Surrogate-model predictions

Compound; Theory; Remark; Separation work [J m⁻²]
NbIr3 (110) [Pm-3m] grown on indium (101) [I4/mmm]; estimated r²SCAN+rVV10; -; 3.62
TiRu (100) [Pm-3m] grown on scandium trialuminide (111) [Pm-3m]; estimated r²SCAN+rVV10; -; 4.26
SrSn (001) [Cmcm] grown on Ta2GaC (0001) [P6_3/mmc]; estimated r²SCAN+rVV10; -; 2.12
LiZn (111) [Fd-3m] grown on Pt2Si3 (0001) [P6_3/mmc]; estimated r²SCAN+rVV10; -; 2.28
I4/mmm Hf3Te2(001) on Pnma CoB(110); estimated r²SCAN+rVV10; -; 0.89
Fm-3m TaN(100) on Amm2 BaTiO3(100); estimated r²SCAN+rVV10; this method failed a lab check: work of separation; 2.13
vanadium phosphide (10-10) [P6_3/mmc] grown on tantalum diantimonide (001) [C2/m]; estimated r²SCAN+rVV10; -; 2.41
Im-3m W(110) on Pm-3m PrCd(100); estimated r²SCAN+rVV10; -; 3.16
silver indium selenide (110) [I-42d] grown on cesium hexachloroplumbate(IV) (110) [Fm-3m]; estimated r²SCAN+rVV10; -; 0.23
VTc (111) [Pm-3m] grown on ScAl3N4 (010) [Cm] [wurtzite (11-20)]; estimated r²SCAN+rVV10; this method failed a lab check: work of separation; 2.93
I4/mmm WSi2(001) on P-3m1 BaMg2As2(10-11); estimated r²SCAN+rVV10; this method failed a lab check: work of separation; 1.03
YbPd (111) [Pm-3m] grown on niobium monoxide (100) [Pm-3m]; estimated r²SCAN+rVV10; -; 3.1
niobium diselenide (0001) [P6_3/mmc] grown on silicon nitride (10-10) [P6_3/m]; estimated r²SCAN+rVV10; this method failed a lab check: work of separation; 0.78
Pt2Ge (10-11) [P-62m] grown on tungsten (110) [Pm-3n]; estimated r²SCAN+rVV10; -; 4.66
titanium silicon carbide (0001) [P6_3/mmc] grown on HZO (001) [P2_1] [ferroelectric hafnia (100)]; estimated r²SCAN+rVV10; this method failed a lab check: work of separation; 3.27
VRh3 (110) [Pm-3m] grown on BiAlO3 (11-20) [R3c]; estimated r²SCAN+rVV10; this method failed a lab check: work of separation; 3.38